melt-quenched amorphous Hf$_{0.74}$Zr$_{0.26}$O$_x$N$_y$ (N/(N+O) = 0.41) was studied in ML-r2SCAN+rVV10 (remark: a learned potential made the glass), where its Young's modulus equals 160 GPa.

Within ML-DFT (r2SCAN), Au2CrGa3 (P63/mmc) is found to have a predicted band gap of 0.00 eV.

the AlAs$_{1-x}$P$_x$ (x = 0.125)–Ge heterointerface, (001) orientation, at the in-plane lattice constant of Ge was studied in ML-HSE06 + SOC (remark: this method failed a lab check), where its hole barrier from the first layer into the second equals -1.25 eV.

monoclinic Ba$_{12}$CrCu$_{12}$Sc$_{11}$Se$_{36}$ (C2/m, no. 12) was studied in ML-hybrid DFT (HSE06), where its predicted band gap equals 0.98 eV.

a C(0001) [P6$_3$/mmc]/SrZn$_2$As$_2$(0001) [P$\bar{3}$m1] stack was studied in ML-r2SCAN+rVV10 with HSE06 band edges (remark: this method failed a lab check), where its electron barrier equals 0.87 eV.

Within ML-RPBE, the (100) face of orthorhombic Dy$_3$S$_2$Si (Immm, no. 71) is found to have an adsorption energy of O by RPBE of -1.14 eV.

Ta4CO (P21/c) was studied in ML-DFT-PBEsol, where its bulk modulus equals 272 GPa.

Within ML-DFT (r2SCAN), amorphous SiO$_2$/HfO$_2$ with a mixed-oxide dipole layer (50% B, 50% Ti, 3.6×10¹⁴ cations/cm²) (remark: a learned potential made the glass; this method failed a lab check; the HfO2 is largely crystalline) is found to have a threshold shift of -0.112 V.

The (112) face of tetragonal Au$_2$LiMg (I$\bar{4}$m2, no. 119) was studied in ML-DFT (r2SCAN), where its work function equals 3.96 eV.

monoclinic MgN$_4$Pu (P2$_1$/c, no. 14) was studied in ML-DFT (r2SCAN), where its hole mass equals 1.77 m_e.

Within ML-DFT (r2SCAN), trigonal MoO$_2$Sc (P$\bar{3}$, no. 147) is found to have a bulk modulus of 160 GPa.

Within ML-r2SCAN+rVV10, melt-quenched amorphous Ti$_{0.43}$Y$_{0.39}$Al$_{0.18}$O$_{1.715}$ (remark: a learned potential made the glass) is found to have a density of 4.39 g/cm³.

orthorhombic MgO$_3$Pt (Cmcm, no. 63) was studied in ML-DFT (r2SCAN), where its predicted band gap equals 2.02 eV.

melt-quenched amorphous Ge$_{12}$Sb$_{40}$Se$_{48}$ was studied in an ML model of a learned potential, where its density equals 5.18 g/cm³.

trigonal IrLi$_2$RuSi$_2$V$_2$ (P3m1, no. 156) was studied in ML-DFT (r2SCAN), where its plasma frequency equals 1.97 eV.

Within ML-DFT (r2SCAN), trigonal Al$_8$Co$_4$Mg$_7$PdSi$_4$ (P31m, no. 157) is found to have a shear modulus of 57 GPa.

Within ML-hybrid DFT (HSE06), the (11$\bar{2}$0) face of rhombohedral Ca$_2$O$_4$Zr (R$\bar{3}$, no. 148) (from the bulk band edges) is found to have an ionization potential of 5.85 eV.

The (001) face of monoclinic Ge$_4$O$_3$S (P2/c, no. 13) (from the bulk band edges) was studied in ML-hybrid DFT (HSE06), where its ionization potential equals 5.34 eV.

PbSnSe2Te2 (P3m1) was studied in ML-r2SCAN+rVV10, where its bulk modulus equals 31.8 GPa.

An isolated B impurity in cubic aluminum (Fm$\bar{3}$m, no. 225) was studied in ML-DFT (r2SCAN), where its heat of solution from its element equals 0.82 eV.

Al3MoO6 (Ia-3) was studied in ML-hybrid DFT (HSE06), where its electronic permittivity equals 3.72.

the PtTe$_2$/ZnO(10$\bar{1}$0) interface was studied in ML-r2SCAN with HSE06 band edges (remark: this method failed a lab check), where its electron barrier equals 0.50 eV.

rhombohedral As$_{24}$Ga$_{31}$Sb$_8$Tc (R3m, no. 160) was studied in ML-hybrid DFT (HSE06), where its predicted band gap equals 0.70 eV.

Within ML-DFT (r2SCAN), PdGe on ZnS(110) is found to have an interface energy of 1.18 J/m².

Within ML-DFT (r2SCAN), tetragonal CdF$_8$Y$_2$ (P4/mcc, no. 124) (remark: without LO-TO splitting) is found to have a highest zone-center phonon frequency of 503 cm⁻¹.

Within ML-r2SCAN+rVV10, I-4 BPO4(100) on P-3m1 CaMg2Sb2(0001) (remark: this method failed a lab check) is found to have a work of separation of 0.31 J/m².

Within ML-r2SCAN+D3, melt-quenched amorphous Ge$_{34}$Sb$_{17}$Te$_{49}$ (remark: a learned potential made the glass) is found to have a formation energy of 0.05 eV/atom.

Within ML-r2SCAN with HSE06 band edges, the RhGe/Si(100) interface (remark: this method failed a lab check) is found to have an electron barrier of 0.61 eV.

trigonal AgAs$_3$La$_2$ (P$\bar{3}$m1, no. 164) was studied in ML-r2SCAN+rVV10, where its shear modulus equals 25.9 GPa.

monoclinic RuSe$_{10}$Ta$_3$ (Pm, no. 6) was studied in ML-r2SCAN+rVV10, where its formation energy equals -0.72 eV per atom.

Within ML-DD-RSH-CAM, P vacancy in B7AsP6 (R3m) (remark: further charges may be stable) is found to have a transition level above valence band (+1/0) of 0.57 eV.

a SrRuO$_3$(010) [Pnma]/CaMg$_2$Sb$_2$(0001) [P$\bar{3}$m1] stack was studied in ML-r2SCAN+rVV10 with HSE06 band edges (remark: this method failed a lab check), where its electron barrier equals 1.07 eV.